Approximate values from a learned model for real and hypothetical materials (not first-principles results):

We ran ML-r2SCAN+rVV10 on ordered Ba₁.₅Sr₁.₅SiSb₂ [P1̄, #2] and found that its direction-averaged phonon thermal conductivity of the isotopically pure crystal at 300 K from the Boltzmann transport equation with r2SCAN is 1.20 W/(m·K).